ML-r2SCAN meta-GGA predicts that YMg6Zr in P4/mmm has a shear modulus of 28.2 GPa. an ML model of the study of adsorption in HSE06+D4 (starting from r2SCAN's structures) gives the monoclinic Mo₄Mn₂O₁₅(100) surface in P2₁/c an adsorption energy of OH by HSE06+D4 of 1.84 eV.